Properties predicted by machine learning for materials that may not exist (not calculations):

orthorhombic KNa$_2$Ca$_3$Mg$_3$Al$_3$Se$_{12}$ (space group Imma, No. 74) was studied in ML-r²SCAN, where its electronic dielectric constant equals 4.92.
Within ML-r2SCAN+rVV10, an In (101)/Ti-ended Ti$_2$AlN (0001) stack (remark: this method failed a lab check) is found to have a W$_{sep}$ of 3.18 J/m2.